Estimates for ideal, clean interfaces

{"compound": "Pd(001) on an YB-terminated YB2(11−21) substrate", "method": "ML-predicted r2SCAN+rVV10", "remark": "this method has passed no lab check, and failed one on pairs that react", "separation work [J/m^2]": 4.01}
{"compound": "BaZnO2(10-10) on ZrSiO4(100)", "method": "ML-predicted r2SCAN+rVV10", "ideal work of separation (W_sep) [J/m^2]": 1.44}